These calculated values have been blurred a little, so none is exact.

Going by approximate r2SCAN+rVV10 with HSE06 band edges, the CBM of BN relative to WTeSe for a BN/WTeSe van der Waals heterostructure should be about 2.3 eV.
The approximate r²SCAN functional places the partitioning energy (bulk Si<sub>0.5</sub>Ge<sub>0.5</sub> minus bulk Si) for Al in place of Ge or Si at the interface of Si0.5Ge0.5 on Si(001) (1.69×10¹⁴ per cm²) (remark: the alloy is an ordered stand-in) at -0.3 eV.
The 2D migration barrier in the (0 0 1) plane that approximate HSE assigns to As migration by the interstitial mechanism in La2O3 (P-3m1, hexagonal, charge +3) (remark: The lowest form's or the saddle's largest moves, in the smaller cell and then in HSE06, add up to over 0.8 Å, so HSE06's value is less sure) is 2.4 eV.
Method: approximate r2SCAN+rVV10; property: interface separation energy; structure: Ag(111) on a W<sub>2</sub>C(111) substrate; value: 2.4 J/m2.
With the approximate r²SCAN functional, the binding energy (> 0 is attractive) for (Hf<sub>Al</sub>-V<sub>Al</sub>)[2-] formed from Hf<sub>Al</sub>[+] + V<sub>Al</sub>[3-] for a hafnium dopant on an aluminum site adjacent to an aluminum vacancy in alpha-Al<sub>2</sub>O<sub>3</sub> (R-3c, No. 167) (remark: v_Al can rearrange into a lower defect) works out to 2.0 eV.
The short answer is that the approximate HSE06 + SOC VBM of In<sub>0.5625</sub>Al<sub>0.4375</sub>P relative to AlAs<sub>0.875</sub>P<sub>0.125</sub> for the In<sub>x</sub>Al<sub>1−x</sub>P (x = 0.5625)–AlAs<sub>1−x</sub>P<sub>x</sub> (x = 0.125) heterointerface, pseudomorphic on In<sub>0.5625</sub>Al<sub>0.4375</sub>P(001) is -0.4 eV.
Here the electron barrier height shift for selenium incorporated on the silicon site surrounded by 1 Ti, 2 Ge and 2 Si (plane 2, site 3) in sample 2 of Si<sub>0.5</sub>Ge<sub>0.5</sub> contacted with amorphous Ti<sub>0.62</sub>(Si,Ge)0.38 is given by approximate HSE06 + SOC as about -0.15 eV.
Here the E<sub>seg</sub> relative to the bulk for Sb_Si at the a-Pt<sub>0.50</sub>Si<sub>0.50</sub>/Si contact (plane 2, site 1, 4 Si neighbours, sample 1) is given by approximate r2SCAN (VASP, unrelaxed, k points: 2, spin orbit: False) as about -0.49 eV.
In the case of N migration by the vacancy mechanism in Ga2O3 (C2/m, β-phase, on O's site, paired with a vacancy of O, charge -1), the highest transition-state energy among solute hops from approximate HSE is about 3.90 eV.
Estimated upper bound for the barrier height of long-range 3-D migration for interstitial boron diffusion in rutile GeO<sub>2</sub> (triply positive) (approximate r²SCAN): about 2.95 eV.
For Cm InGa3N4(010) [wurtzite (11-20)] on Pnnm OsP2(001), we find the approximate r2SCAN+rVV10 with HSE06 band edges VBM of InGa<sub>3</sub>N<sub>4</sub> relative to OsP<sub>2</sub> to be -1.51 eV.
For the In<sub>0.8125</sub>Ga<sub>0.1875</sub>As<sub>0.75</sub>P<sub>0.25</sub>–In<sub>x</sub>Ga<sub>1−x</sub>As (x = 0.5) heterointerface, pseudomorphic on InP(001), the VBM of In<sub>0.8125</sub>Ga<sub>0.1875</sub>As<sub>0.75</sub>P<sub>0.25</sub> relative to In<sub>0.5</sub>Ga<sub>0.5</sub>As at the approximate HSE06 + SOC level of theory is about 0.0 eV.
